Estimates only: a machine-learned model predicted what each named method would give, and no value below is a calculation or measurement. Some random noise has been added.

[ML-predicted DFT-HSE06] The binding energy (positive if they attract) (between neutral defects) for a defect pair of a vanadium interstitial and P incorporated on the Hf sublattice in monoclinic HfO2 is 3.91 eV.
Our ML-predicted DFT-HSE06 estimate of the complex binding energy (> 0 is attractive) for neutral pair from neutral constituents for the Sb_Si–C_O complex in alpha-quartz SiO2 (P3_221) is 4.8 eV.
The short answer is that the ML-predicted DFT-HSE06 binding energy Eb (neutral defects, isolated defects minus complex) for a Zr–Mo defect pair (Zr_i–Mo_i) in C-type Sc2O3 is 0.7 eV.
We report the ML-predicted DFT-HSE06 pairing energy for neutral pair from neutral constituents (positive if bound) for the Ge(Ti)–V(O) complex in anatase TiO2 (I41/amd, No. 141) as 0.3 eV.
The association energy (neutral defects, positive if bound) obtained with ML-predicted DFT-HSE06 for a complex of substitutional Nb on the Ga site and substitutional S on the O site (Nb_Ga–S_O) in beta-Ga₂O₃ is -1.1 eV.
According to ML-predicted DFT-HSE06, the pairing energy for neutral defects (isolated defects minus complex) for the Fe-Mn pair (Fe_i–Mn_Ga) in monoclinic InGaZnO4 (IGZO) (#10, ordered arrangement of the alloy atoms) equals 0.5 eV.
If ML-predicted DFT-HSE06 is used for a nearest-neighbor Al_Zn–Va_Zn pair in zinc selenide, the resulting binding energy Eb (positive means attraction) for neutral defects is 2.5 eV.
For Ni on Mo's site next to interstitial Pd in 2H-MoS2 (P63/mmc), the ML-predicted DFT-HSE06 pairing energy for neutral pair from neutral constituents (energy released on pairing) is about 1.5 eV.
As for V(O)-Na(N) in sinoite (Si₂N₂O), the binding energy (neutral defects, > 0 is attractive) with ML-predicted DFT-HSE06 comes out at 2.8 eV.
The ML-predicted DFT-HSE06 data give the E_bind (neutral defects, energy cost of separating the pair) for interstitial Ru next to interstitial S in zinc-blende GaAs (F-43m) as 1.4 eV.
According to ML-predicted DFT-HSE06, the complex binding energy (positive = bound) for neutral pair from neutral constituents for Fe on Ge's site next to interstitial Zn in rutile GeO2 (P42/mnm) equals 3.60 eV.
For reference, the ML-predicted DFT-HSE06 E_bind (isolated defects minus complex) for neutral pair from neutral constituents for the tungsten–chlorine complex (W_Zn–Cl_Te) in cubic ZnTe is 0.2 eV.
According to ML-predicted DFT-HSE06, the Eb (neutral defects, positive if bound) for a S–Ag defect pair (S_C–Ag_Si) in 4H-silicon carbide equals about 4.01 eV.
Question: For Pt on Al's site next to interstitial Hf in theta-Al2O3 (C2/m), what is the binding energy (positive if they attract) (between neutral defects) in ML-predicted DFT-HSE06? Answer: about 5.8 eV.
Result for interstitial Cu next to interstitial Ta in bixbyite In2O3 (Ia-3), ML-predicted DFT-HSE06 level, complex binding energy for neutral pair from neutral constituents (energy released on pairing): -0.23 eV.
Within the ML-predicted DFT-HSE06 approximation, the pairing energy for neutral pair from neutral constituents (energy released on pairing) for a defect pair of a tungsten dopant on a zirconium site and a zirconium vacancy defect in monoclinic ordered Hf0.5Zr0.5O2 (Pc, an ordered alloy) takes the value 2.6 eV.
